These calculated values have been blurred a little, so none is exact.

For the unrelaxed W_sep of crystalline Hf3MoN4 on amorphous ZrO2 with 4.5 O/nm² between them (remark: a learned potential made the glass), approximate r2SCAN yields 5.77 J/m2.
Within approximate r2SCAN, the (2+/+) level relative to the valence band maximum for the hydrogen–magnesium complex (H_{i}–Mg_{Ti}) in anatase TiO2 (I4_1/amd) (remark: the host may rearrange around Mg_Ti–H_i(+2); the host may rearrange around Mg_Ti–H_i(+1)) comes to about -0.1 eV.
Next is F on O's site next to Hf on Al's site in α-Al2O3 (R-3c), where approximate PBE0 puts the (+/0) level relative to the valence band maximum at about 7.38 eV.
For the tellurium–carbon complex (Te_{As}–C_{As}) in gallium arsenide (GaAs), the lowest energy found relative to the nearest-neighbour configuration for defects 5.67 Å apart in charge state 0 at the approximate r2SCAN level of theory is about 0.08 eV.
Evaluating the GB segregation energy E_seg per defect for the Ru (21-30) GB + C interstitial (site #1) with approximate r2SCAN (VASP, on a learned potential's structure, coarse mesh) gives about -1.9 eV.
For diffusion of the Co_{Rh}-V_{Rh} complex in Rh, the 3D migration barrier expected from approximate r2SCAN is about 1.16 eV.
Evaluating the CBO (film − the substrate) for SrMoO4(001)/SrBi2Ta2O9(100) with approximate r2SCAN+rVV10 with HSE06 band edges gives 0.7 eV.
